Estimates from a network trained on simulations for real and hypothetical materials (not simulated directly)

We ran ML-HSE06 on a learned potential's paths on V_Mg migration in MgGe2S5 [P-1, No. 2] (ion charge: 2, path: the easiest) and found that its activation energy for migration is 1.13 eV. We ran ML-r²SCAN on a learned potential's paths on migration of the Si interstitial in TiSi2 [P6_422, No. 181] (path: the easiest) and found that its activation energy for migration is 0.34 eV. We ran ML-r²SCAN on a learned potential's paths on O migration by the vacancy mechanism in Sr3Ti2O7 [Cmcm] (charge: -2, path: the easiest) and found that its activation energy for migration is 0.68 eV. We ran ML-r²SCAN on a learned potential's paths on V_Ca migration in Ca4HfO6 [R-3c, No. 167] (ion charge: 2, path: the easiest) and found that its activation energy for migration is 1.39 eV.